README: all listed values are machine-learned estimates of what the stated method would give and should not be cited as calculations or measurements. Some random noise has been added.

Within the ML-estimated HSE06 approximation, the neutral binding energy (referenced to the two isolated neutral defects, positive if pairing is favoured) for substitutional Mo on the Hf site in the first coordination shell of a single In atom replacing Hf in monoclinic HfO2 takes the value 1.72 eV.
The ML-estimated HSE06 defect binding energy (pair and separate parts all uncharged, positive means bound) for a complex of Si at a site normally held by O and one C atom in place of a host In atom at nearest-neighbour separation in In2O3 (Ia-3) is 3.72 eV.
ML-estimated HSE06 puts the complex binding energy (sum of the two neutral formation energies minus that of the neutral pair) for Y on the Ga sublattice next to one Nb atom in an interstitial position in zinc-blende GaAs at about 0.51 eV.
Next is Mn on the Ti sublattice and the N_O substitutional defect side by side in rutile TiO2 (remark: all defects neutral), where ML-estimated HSE06 puts the defect-defect binding energy at 1.3 eV.
The ML-estimated HSE06 result for the pair binding energy of Sb at a site normally held by O as a nearest neighbour of Si at a site normally held by O in ZrO2 (remark: all defects neutral) is about -0.4 eV.
